Please note that all values here are machine-learned estimates of the indicated method's results, not actual calculations or measurements. Some random noise has been added.

We consider Si-terminated lanthanum oxyorthosilicate (010) (X1 oxyorthosilicate type) covered first with phosphorus at 12.9 atoms per nm² and then with niobium (110) (remark: this method failed a lab check: a work of adhesion's change between two substrates), for which the ML-predicted r²SCAN+rVV10 relaxed separation work (lower of the values for leaving the impurity on the film or on the substrate) is 0.6 J m-2.
Note that the ML-predicted r²SCAN+rVV10 separation energy per unit area (after relaxation, impurity kept on the side that minimizes the energy) for disilicon dinitride oxide (110) (sinoite type) coated with chromium (110), with carbon at 4.6 atoms per nm² at the boundary (remark: this method failed its lab check) is 2.18 J m-2.
Property: relaxed separation energy per unit area; system: iridium oxide (100) (rutile type) covered first with an amount of nitrogen equivalent to 0.92 ML and then with tungsten (110) (remark: not checked against measurements); ML-predicted DFT-r2SCAN value: about 2.61 J m-2.
The entry for gold (001) bonded to iridium monosilicide (011) (MnP type) with nitrogen at 6.8 atoms per nm² in between (remark: this method has passed no lab check, and failed one on pairs that react) records the ML-predicted r²SCAN+rVV10 work of separation (relaxed, with the impurity staying on whichever surface gives the lower energy) as 1.6 J m-2.
Based on ML-predicted DFT-r2SCAN, the relaxed separation energy per unit area for the tin (100)/Sc-terminated scandium diboride (0001) (aluminium diboride type) stack with 1.1e15 atoms/cm² of boron between the layers (remark: not checked against measurements) is estimated at 1.35 J m-2.
The entry for the lead (111)/Hf-terminated hafnium diboride (0001) (aluminium diboride type) interface with a sheet density of 6.5e14 silicon atoms per cm² (remark: not checked against measurements) records the ML-predicted DFT-r2SCAN relaxed film-substrate work of separation as about 1.2 J m-2.
For the chromium (110)/tantalum hemicarbide (0001) (anti-CdI2 type) junction incorporating nitrogen impurities at 4.4e14 cm⁻² (remark: not checked against measurements), the separation energy per unit area (after relaxation, impurity kept on the side that minimizes the energy) at the ML-predicted DFT-r2SCAN level of theory is 5.46 J m-2.
The value we adopt for the ML-predicted DFT-r2SCAN relaxed separation energy per unit area of an overlayer of ruthenium (0001) on molybdenum dioxide (100) (tugarinovite type) with phosphorus impurities at 1.2e15 cm⁻² at the buried interface (remark: not checked against measurements) is 0.7 J m-2.
Applied to Pt3Sn (111) on aluminum fluoride (01-12) (rhombohedral trifluoride type) with 2.1 atoms of sulfur per square nanometre trapped beneath the film (remark: this method failed a lab check: a work of adhesion's change between two substrates), ML-predicted r²SCAN+rVV10 gives the relaxed work of separation (impurity left on the energetically preferred surface) as about 0.6 J m-2.
The ML-predicted DFT-r2SCAN result for the impurity-modified work of separation of the lead (001)-on-tantalum disilicide (11-21) (C40 type) interface carrying 6.1 atoms of fluorine per square nanometre (remark: not checked against measurements) is 0.3 J m-2.
The ML-predicted r²SCAN+rVV10 number for the work of separation (relaxed separated slabs minus the joined interface, per unit area, with the impurity on its preferred side) of indium (101) on tungsten disilicide (001) (molybdenum disilicide type) with 3.6 atoms/nm² of chlorine where the two meet (remark: this method has passed no lab check, and failed one on pairs that react) is 1.2 J m-2.
The ML-predicted DFT-r2SCAN prediction for the relaxed work of separation of iridium (111) on zirconia (111) (baddeleyite structure) with a sheet density of 2.0e14 carbon atoms per cm² between them (remark: not checked against measurements) is about 0.6 J m-2.
With ML-predicted r²SCAN+rVV10, the relaxed work of separation for nickel monoaluminide (110) on N-terminated ditantalum nitride (-12-11) (ε-Fe2N type) with 6.9e14 atoms/cm² of boron where the two meet (remark: this method has passed no lab check, and failed one on pairs that react) is 3.40 J m-2.
Method: ML-predicted r²SCAN+rVV10; property: interfacial work of separation (both surfaces relaxed, impurity retained by the one that binds it more strongly); structure: tungsten (110) on tungsten dioxide (111) (tugarinovite type) with aluminum at a dose of 3.6e14 cm^-2 trapped beneath the film (remark: this method has passed no lab check, and failed one on pairs that react); value: 2.27 J m-2.
With the ML-predicted DFT-r2SCAN functional, the relaxed interfacial work of separation for the copper (111)/titanium dioxide (110) (rutile structure) interface after the addition of boron impurities at 1.2e15 cm⁻² (remark: not checked against measurements) works out to 1.0 J m-2.
The ML-predicted r²SCAN+rVV10 result for the relaxed separation energy per unit area of cadmium (0001)/calcium oxide (110) (rock salt type) with zirconium at 7.1 atoms per nm² between film and substrate (remark: this method failed a lab check: a work of adhesion's change between two substrates) is 2.3 J m-2.
